About these data: all values are estimated by a machine-learned model of the named method and are neither calculated nor measured. Some random noise has been added.

For reference, the surrogate r2SCAN+rVV10 separation energy per unit area (after relaxation, impurity kept on the side that minimizes the energy) for a film of NiAl(110) on olivine-type BeAl2O4(100) with Cr at 10.4 atoms per nm² at the interface (remark: this method failed a lab check: a work of adhesion's change between two substrates) is about 2.26 J/m2.
Using surrogate HSE06, we find that the binding energy (neutral pair relative to its separate neutral parts, positive if bound) for Br substituting for C adjacent to Mg at a site normally held by Si in SiC (P63mc) is about 4.6 eV.
The predicted relaxed film-substrate work of separation for Ru(0001) deposited over 7.5e14 Ti atoms per square centimetre on C-ended ζ-Fe2N-type W2C(110) (remark: this method has passed no lab check, and failed one on pairs that react), using surrogate r2SCAN+rVV10, is 4.6 J/m2.
In the case of the defect formed when a vacant Ga site captures the Li interstitial in GaP (F-43m), the pair binding energy (neutral charge states, negative if unbound) from surrogate HSE06 is about 3.5 eV.
Here the relaxed separation work for the Ag(001)-on-ζ-Fe2N-type W2C(111) interface carrying 0.92 ML of C (remark: this method has passed no lab check, and failed one on pairs that react) is given by surrogate r2SCAN+rVV10 as 1.6 J/m².
